{"compound": "Ga3In2Th5La5", "space_group": "P4/mmm", "method": "ML-r²SCAN", "solar-weighted absorptance of an optically thick sample [%]": 34.9}
{"compound": "ZnMg2Sc", "space_group": "Cmcm", "method": "ML-r²SCAN", "solar-weighted absorptance of an optically thick sample [%]": 35.7}
{"compound": "InIrNiZr", "space_group": "F-43m", "method": "ML-r²SCAN", "solar-weighted absorptance of an optically thick sample [%]": 47.4}
{"compound": "Ti12Zr6O", "space_group": "R-3m", "method": "ML-r²SCAN", "solar-weighted absorptance of an optically thick sample [%]": 38.3}